Rough figures, taken from calculations and perturbed at random.

The interfacial work of separation obtained with approximate r2SCAN+rVV10 for Au(111) (Fm-3m) on top of La2Hf2O7(110) (Fd-3m) (remark: this method failed a lab check: work of separation) is 0.7 J m-2.
The conduction band discontinuity ΔE_c (positive if higher in HfS2) obtained with approximate r2SCAN+rVV10 with HSE06 band edges for HfS2 on WSi2N4 is about -2.1 eV.
For reference, the approximate r2SCAN+rVV10 with HSE06 band edges valence band discontinuity ΔE_v (positive if higher in ZrO2) for AlInAs2(100) (P-4m2) [zincblende (110)] covered by ZrO2(100) (P42/nmc) is about -3.75 eV.
The approximate r²SCAN functional places the impurity energy at the interface relative to the Si interior for Cu_i at the Ge/Si(111) heterointerface (1.95×10¹⁴ atoms/cm²) (remark: another sort of site lies lower) at about 0.0 eV.
Entry for B on Al's site next to Ge on Al's site in wurtzite AlN (P63mc): approximate HSE metastable (+/0) level relative to the valence band maximum = about 4.6 eV.
Modelling F-43m ZnSe(110) on P21/m HfS3(001) with approximate r2SCAN+rVV10 with HSE06 band edges, one finds that the conduction band discontinuity ΔE_c (positive if higher in ZnSe) is 1.2 eV.
For La2Sn2O7(100) (Fd-3m) covered by Lu2O3(100) (Ia-3), we find the approximate r2SCAN+rVV10 with HSE06 band edges valence band discontinuity ΔE_v (positive if higher in Lu2O3) to be -0.28 eV.
[approximate r²SCAN] The unrelaxed W_sep for a crystalline PdRu gate on a-ZrO2 (remark: a learned potential made the glass) is 0.55 J m-2.
At the approximate dielectric-dependent hybrid + spin-orbit coupling level, the conduction band discontinuity ΔE_c (positive if higher in β-Al0.25Ga1.75O3) for a β-(Al0.75In0.25)2O3/β-(Al0.125Ga0.875)2O3 heterostructure (substrate: β-Al0.25Ga1.75O3(010)) is -0.5 eV.
Within approximate HSE06 + spin-orbit coupling, the conduction band discontinuity ΔE_c (positive if higher in AlP) for an AlGaP (56.25% Al)/AlP heterostructure (substrate: GaP(001)) comes to -0.22 eV.
For reference, the approximate r²SCAN impurity energy at the interface relative to the Si interior for Be replacing Ge or Si at the interface between Ge and the Si(110) substrate (0.8×10¹⁴ atoms/cm²) is -1.22 eV.
The impurity energy at the interface relative to the Si interior that approximate HSE assigns to substitutional As on Ge or Si sites at the Si0.75Ge0.25/Si(001) interface (1.69×10¹⁴ atoms/cm²) (remark: the alloy is an ordered stand-in) is about 0.0 eV.
With exchange and correlation described by approximate r²SCAN, the E_m (3D, upper bound) for interstitial Zn (Zn_{i}) diffusion in θ-Al2O3 (2+ charge state) is 1.9 eV.
With exchange and correlation described by approximate r2SCAN+rVV10, the interfacial work of separation for NdPdBi(110) (F-43m) on top of Si2CN4(100) (Aea2) is about 1.50 J m-2.
Q: What is the approximate r²SCAN energy difference ΔE (As site in the bulk-like region of In0.5Al0.5As minus main interfacial site) for interfacial As-site Se in the In0.5Al0.5As/In0.5Ga0.5As(001) heterostructure (1.44×10¹⁴ atoms/cm²)? A: 0.1 eV.
The approximate r²SCAN value of the E_bind for F_{O}^+ + N_{O}^3+ ⇌ (F_{O}-N_{O})^4+ (positive = bound) for F on O's site next to N on O's site in β-Ga2O3 (C2/m) (remark: F_O–N_O(+4) may not be converged) is about -0.98 eV.
The predicted unrelaxed W_sep for Ru3Pt on amorphous HfO2 (remark: a learned potential made the glass), using approximate r²SCAN, is about 1.3 J m-2.
Modelling ScIr2/AlGaN2(000-1) (remark: this method failed its lab check) with approximate r2SCAN with HSE06 band edges, one finds that the Schottky barrier Φ_n is about -0.15 eV.
